# A fitted model's guesses for possibly hypothetical materials (not simulated directly)

Compound	Space group	Case	Method	Result
Ba2Ta6O15(SeO3)2(111) slab	C2/m	-	ML-r²SCAN	filled surface states above valence top 0.31 eV
V2SnTeO8	Cmmm	-	ML-r2SCAN+U	vibrational free energy (200 K) 67 meV/atom
P6/mmm La10Si8O3(10-10) on Pnma NiSi(011), fit 4	-	-	ML-r2SCAN+rVV10	shortest distance across 2.2 Å
BaCa2SrAu4	R-3m	-	ML-r²SCAN	permittivity at 633 nm (ε2) 6
MgAu2Al	Fm-3m	-	ML-r²SCAN	interband ε2 (5 eV) 2.8
TaHf12Al3	Pmmm	-	ML-r²SCAN	lowest plasmon 17 eV
ZrPtGa	P-62m	-	ML-r²SCAN	elastic constant (C33) 230 GPa
I4/mcm TiSb2(112) on Pmc21 AlGaN2(010) [wurtzite (10-10)], lattice match 3	-	-	ML-r2SCAN+rVV10	interface dipole 0.4 eV
Ba4Mg3Zn3F19	P31m	-	ML-r²SCAN	permittivity at 633 nm (ε2) 0
DyAl2MoN5	C2/c	at 300 K	ML-r²SCAN	heat capacity weighted anharmonic linewidth percent of frequency 1.5
CaCdAsI	R-3m	-	ML-r2SCAN+rVV10	electron mass (in the ab plane) 0.14 m_e
CaAl2HfO6	I41/amd	-	ML-r2SCAN shifted to the HSE06 gap	birefringence at long wavelengths 0.015
Ba2Mg3In4Ga	P-4m2	-	ML-r²SCAN	elastic constant (C66) 23 GPa
CaY2Pd3	P4/mmm	-	ML-r²SCAN	interband ε2 (1.25 eV) 17
Be4WN4	P3m1	-	ML-r²SCAN	transverse sound speed 5.3 km/s
Lu3Pd2Sb3	Cmcm	-	ML-r²SCAN	daylight through a 10 nm film 28 %